Estimated by a model fitted to DFT

Calculations on V(110) bonded to β-gallia-structured Ga₂O₃(100) with ML-estimated r2SCAN+rVV10 (remark: this method failed a lab check: a work of adhesion's change between two substrates) yield a reversible work per unit area to separate the interface into two free surfaces of 2.46 J/m2.
Calculations on P63/mcm Zr5Si3(10-10) on I4/mcm Mo5Ge3(110) with ML-estimated r2SCAN+rVV10 yield a work per unit area to separate the interface into two free surfaces of 3.85 J/m2.
Calculations on PtSn(101̄0) (P6₃/mmc) grown on BaAg₅(101̄0) (P6/mmm) with ML-estimated r2SCAN+rVV10 yield a work per unit area to separate the interface into two free surfaces of 1.53 J/m2.
With ML-estimated r2SCAN+rVV10, we obtain for Ba₄Ta₂O₉(0001) (P6₃/m) grown on NiBr₂(0001) (R3̄m) a work per unit area to separate the interface into two free surfaces of 0.31 J/m2.
Calculations on Pmmn CuTe(001) on C2/c LaNbO4(110) with ML-estimated r2SCAN+rVV10 (remark: this method failed a lab check: work of separation) yield a work per unit area to separate the interface into two free surfaces of 0.42 J/m2.
Calculations on Ti₃SiC₂(0001) (P6₃/mmc) grown on V₃B₂(110) (P4/mbm) with ML-estimated r2SCAN+rVV10 yield a work per unit area to separate the interface into two free surfaces of 5.36 J/m2.
Calculations on ZnIn₂Se₄(100) (I4̄) grown on BaTiO₃(100) (Amm2) with ML-estimated r2SCAN+rVV10 yield a work per unit area to separate the interface into two free surfaces of 0.31 J/m2.
Calculations on NbAu₂(101̄1) (P6/mmm) grown on Be(0001) (P6₃/mmc) with ML-estimated r2SCAN+rVV10 yield a work per unit area to separate the interface into two free surfaces of 3.3 J/m2.
With ML-estimated r2SCAN+rVV10, we obtain for InGaSb₂(100) (P4̄m2) [zincblende (110)] grown on MgF₂(100) (P4₂/mnm) a work per unit area to separate the interface into two free surfaces of 0.22 J/m2.
Calculations on Pb(111) (Fm3̄m) grown on Mg(101̄1) (P6₃/mmc) with ML-estimated r2SCAN+rVV10 yield a work per unit area to separate the interface into two free surfaces of 1.26 J/m2.
With ML-estimated r2SCAN+rVV10, we obtain for R-3m TlBiTe2(01-12) on P63mc PbI2(0001) [4H polytype] a work per unit area to separate the interface into two free surfaces of 0.19 J/m2.
Calculations on TaAs₂(201̄) (C2/m) grown on TbN(100) (Fm3̄m) with ML-estimated r2SCAN+rVV10 (remark: this method failed a lab check: work of separation) yield a work per unit area to separate the interface into two free surfaces of 1.25 J/m2.
With ML-estimated r2SCAN+rVV10, we obtain for Ag(001) on NaCl(110) (rock salt structure) (remark: this method failed a lab check: a work of adhesion's change between two substrates) a reversible work per unit area to separate the interface into two free surfaces of 0.5 J/m2.
With ML-estimated r2SCAN+rVV10, we obtain for MoC(101̄0) (P6̄m2) grown on Bi₂S₃(100) (Pnma) (remark: this method failed a lab check: work of separation) a work per unit area to separate the interface into two free surfaces of 0.86 J/m2.
With ML-estimated r2SCAN+rVV10, we obtain for LaMg(110) (Pm3̄m) grown on HfRu(111) (Pm3̄m) a work per unit area to separate the interface into two free surfaces of 3.41 J/m2.
Calculations on Ti₆O(0001) (P3̄1c) grown on MoC(112̄0) (P6̄m2) with ML-estimated r2SCAN+rVV10 yield a work per unit area to separate the interface into two free surfaces of 6.04 J/m2.
With ML-estimated r2SCAN+rVV10, we obtain for BaMgF₄(010) (Cmc2₁) grown on Bi₂Al₄O₉(100) (Pbam) a work per unit area to separate the interface into two free surfaces of 0.77 J/m2.
Calculations on Rh(001) bonded to LaOCl(001) with ML-estimated r2SCAN+rVV10 (remark: this method failed a lab check: a work of adhesion's change between two substrates) yield a reversible work per unit area to separate the interface into two free surfaces of 0.89 J/m2.
With ML-estimated r2SCAN+rVV10, we obtain for I41/amd WB(001) on R32 Ni3Se2(10-11) a work per unit area to separate the interface into two free surfaces of 1.79 J/m2.
With ML-estimated r2SCAN+rVV10, we obtain for CrSb(101̄0) (P6₃/mmc) grown on LaRu₂(100) (Fd3̄m) a work per unit area to separate the interface into two free surfaces of 2.85 J/m2.
With ML-estimated r2SCAN+rVV10, we obtain for Ta(110) (Im3̄m) grown on TaN(101̄0) (P6̄m2) a work per unit area to separate the interface into two free surfaces of 4.07 J/m2.
With ML-estimated r2SCAN+rVV10, we obtain for Bi₂O₂S(110) (Pnnm) grown on CaUO₄(011̄2) (R3̄m) a work per unit area to separate the interface into two free surfaces of 0.44 J/m2.
With ML-estimated r2SCAN+rVV10, we obtain for Pa-3 PdSb2(111) on Pa-3 RuTe2(111) (remark: this method failed a lab check: work of separation) a work per unit area to separate the interface into two free surfaces of 1.88 J/m2.
Calculations on ScAs(100) (Fm3̄m) grown on KErS₂(101̄4) (R3̄m) with ML-estimated r2SCAN+rVV10 (remark: this method failed a lab check: work of separation) yield a work per unit area to separate the interface into two free surfaces of 0.52 J/m2.
With ML-estimated r2SCAN+rVV10, we obtain for I4/mcm W2B(101) on Fd-3m ZrW2(110) a work per unit area to separate the interface into two free surfaces of 6.91 J/m2.
Calculations on Pd₃Sn(111) (Pm3̄m) grown on MgCu₂(111) (Fd3̄m) with ML-estimated r2SCAN+rVV10 yield a work per unit area to separate the interface into two free surfaces of 3.06 J/m2.
With ML-estimated r2SCAN+rVV10, we obtain for YSb(100) (Fm3̄m) grown on Ir(111) (Fm3̄m) a work per unit area to separate the interface into two free surfaces of 2.82 J/m2.
With ML-estimated r2SCAN+rVV10, we obtain for MoO₃(100) (Pnma) grown on In₂S₃(001) (I4₁/amd) a work per unit area to separate the interface into two free surfaces of 0.36 J/m2.
Calculations on Ti₂O(101̄0) (P3̄m1) grown on Na₃As(101̄0) (P6₃/mmc) with ML-estimated r2SCAN+rVV10 (remark: this method failed a lab check: work of separation) yield a work per unit area to separate the interface into two free surfaces of 1.43 J/m2.
With ML-estimated r2SCAN+rVV10, we obtain for Pm-3m YPt3(111) on P63/mmc Ti2AlN(0001) a work per unit area to separate the interface into two free surfaces of 5.2 J/m2.
Calculations on YAg(110) (Pm3̄m) grown on SrBi₂O₄(100) (C2/m) with ML-estimated r2SCAN+rVV10 (remark: this method failed a lab check: work of separation) yield a work per unit area to separate the interface into two free surfaces of 1.15 J/m2.
With ML-estimated r2SCAN+rVV10, we obtain for Hf₃Ge₂(111) (P4/mbm) grown on LaRh(010) (Cmcm) a work per unit area to separate the interface into two free surfaces of 2.37 J/m2.